These calculated values have been blurred a little, so none is exact

Within approximate HSE06, Mo on In's site next to interstitial O in bixbyite In2O3 [Ia-3] is found to have a transition level ε(3+/+) measured down from the CBM of 1.17 eV.
Within approximate HSE06, the arsenic-magnesium pair (As<sub>Si</sub>–Mg<sub>Si</sub>) in 4H-silicon carbide is found to have a transition level ε(0/-) measured down from the CBM of 2.28 eV.
Within approximate HSE06, F on O's site next to F on O's site in monoclinic ZrO2 [P21/c] is found to have a transition level ε(2+/+) measured down from the CBM of 0.13 eV.
Within approximate HSE06, the chlorine-niobium pair (Cl<sub>S</sub>–Nb<sub>Mo</sub>) in 2H-molybdenum disulfide is found to have a transition level ε(0/-) measured down from the CBM of -0.18 eV.